# Approximate values from a learned model for real and hypothetical materials (not simulated directly)

## Zn₂Na₆C (Immm, No. 71)
ML-DFT-r2SCAN results
ωp: 3.9 eV

## Cd₅Au₂Ca (Immm, No. 71), (121) surface
ML-DFT-r2SCAN results
vacuum work function: 3.8 eV

## CdₓMg₁₋ₓS (x = 0.9375)–ZnₓMg₁₋ₓSe (x = 0.5) heterointerface, strained to Zn₀.₃₇₅Cd₀.₆₂₅Se (001)
ML-HSE06+SOC results
remark: this method failed a lab check
valence band offset Ev(Cd₀.₉₃₇₅Mg₀.₀₆₂₅S) − Ev(Zn₀.₅Mg₀.₅Se): -0.3 eV

## AlNb₈As₂ (C2/m, No. 12)
ML-DFT-r2SCAN results
ωp: 2.7 eV

## melt-quenched amorphous Ti₈₇Si₁₃
ML-r2SCAN+rVV10 results
remark: a learned potential made the glass
formation energy relative to the pure elements: -0.1 eV atom⁻¹

## HgPd2Se6 (R-3)
ML-r2SCAN+rVV10 results
B0: 58 GPa

## YInO₃–BiScO₃ heterointerface, strained to PbHfO₃ (001)
an ML model of a dielectric-dependent hybrid+SOC results
remark: this method failed a lab check
conduction band offset Ec(BiScO₃) − Ec(YInO₃): -0.6 eV

## Fm-3m Cu(111) on Fm-3m CaO(100)
ML-r2SCAN+rVV10 with HSE06 band edges results
remark: this method failed a lab check
Schottky barrier Φn: 2.6 eV

## Ba4Rh2In3 (C2/m)
ML-DFT-r2SCAN results
B0: 26 GPa

## NpTh₄S₁₀ (I4/m, No. 87)
ML-DFT-r2SCAN results
shear modulus: 34 GPa

## glassy Ga₂O₃-In₂O₃-SnO₂-ZnO (molar ratio 24.3:18.6:31.4:25.7)
ML-r2SCAN+rVV10 results
remark: a learned potential made the glass
formation energy relative to the pure elements: -1.8 eV atom⁻¹

## V₂CaK₂O₇ (P1̄, No. 2)
ML-DFT-r2SCAN results
effective mass of holes: 11 m_e

## RuMgBiO₆ (P3̄1c, No. 163), (101̄2) surface
ML-RPBE results
energy of adsorption of OH (GGA-RPBE): 1.0 eV

## VZn₃/InP(001) contact
ML-DFT-r2SCAN results
energy per unit interface area: 0.7 J/m2

## Ni₂Al₂BaGe₃ (Cm, No. 8), (313̄) surface
ML-DFT-r2SCAN results
vacuum work function: 3.8 eV

## MoTmN₃ (R3c, No. 161), (112̄0) surface
ML-DFT-r2SCAN results
remark: 4f levels left out
E_vac − E_VBM: 5.8 eV